Learned estimates of DFT results:

When Al1 Ba1 Ca1 Sr1 in F-43m is calculated with ML-DFT (r2SCAN), the intraband plasma frequency is 2.62 eV.
When amorphous As85Al15 oxide is calculated with an ML model of a learned potential, the density (d) is 3.38 g/cc.
When Bi3 Cr2 Fe1 O12 in C2/c is calculated with ML-r2SCAN+U and HSE06, the static relative permittivity is 28.7.
We ran ML-r2SCAN+rVV10 on ZrTiSe4 (2L) (remark: this method failed a lab check) and found that its interfacial work of separation is 0.310 J/m^2.
We ran ML-r2SCAN and r2SCAN+rVV10 on ordered Mg0.5Zn0.5Te in P-4m2 and found that its high-frequency relative permittivity is 6.24.
We ran ML-DFT (r2SCAN) on C1 F2 O1 in Cmcm and found that its E_form is -1.59 eV per atom.
We ran ML-DFT (r2SCAN) on an isolated Mn solute atom in A15 Mo and found that its ΔH_sol (elemental solute reference) is 0.25 eV.
We ran ML-HSE06 with spin–orbit coupling on AlSb/In0.8125Ga0.1875As on Hg0.3125Mg0.6875Se(001) (remark: this method failed a lab check) and found that its band offset CBM(In0.8125Ga0.1875As) − CBM(AlSb) is -1.19 eV.
We ran ML-r2SCAN+rVV10 on Mg1 Na2 Si1 Te4 in I-42m and found that its elastic shear modulus is 10.3 GPa.
We ran ML-r2SCAN+rVV10 on amorphous Te58Ti37Si5 oxide (remark: a learned potential made the glass) and found that its mass per unit volume is 4.84 g/cc.
When Tc20H39N5S7 in P1 is calculated with ML-r2SCAN+rVV10, the E_form is -0.22 eV per atom.
When Ba16 Mn12 O48 Sr1 V3 in P2/m is calculated with ML-r2SCAN+U (remark: without LO-TO splitting), the ω_max(Γ) is 825 1/cm.
When N on O's site in C14H9IN4O2 in P21 is calculated with ML-hybrid DFT (HSE06) (remark: further charges may be stable), the ε(0/+1) − Ev is 0.09 eV.
When AlLa3O6 in Ibam (temperature: 300) is calculated with ML-DFT (r2SCAN), the Tr(κL)/3 of the isotopically pure material at room temperature (BTE, r2SCAN functional) is 3.03 W m⁻¹ K⁻¹.
We ran ML-DFT (r2SCAN) on a neutral O vacancy in Mg2DySbO6 in P21/c (O-rich) and found that its ΔEf is 4.39 eV.
When YOsGe in P4/nmm is calculated with ML-r2SCAN+rVV10, the E_form is -0.64 eV per atom.